| Crystal | Symmetry | System | Theory | Defect formation energy [eV] |
|---|---|---|---|---|
| Ti8Co3Ag | P4/mmm | neutral silver vacancy, Ag-rich | ML-r2SCAN | 1.3 |
| Cr2IrO6 | P321 | neutral oxygen vacancy, O-rich | ML-r2SCAN | 3.4 |